A fitted model's guesses for materials that may not exist (not simulated directly)

With ML-r²SCAN+U, we obtain for InAl<sub>2</sub>TiO<sub>6</sub> [R32, No. 155] a mean electron effective mass of 3.7 electron masses. With ML-r²SCAN+rVV10 with HSE06 band edges, we obtain for CeO<sub>2</sub>(111)/LaCuOS(101), lattice match 2 a valence offset (film less substrate) of -2.23 eV. With an ML model of a learned potential, we obtain for melt-quenched amorphous Ge–Sb–S (11 at.% Ge, 41 at.% Sb and 48 at.% S) a density of 4.24 g/cm³. Calculations on C2/m Nb2Se(100) on P-3m1 Mg3Nb6O11(10-10) with ML-r²SCAN+rVV10 (remark: this method failed a lab check) yield a work of separation of 1.68 J/m².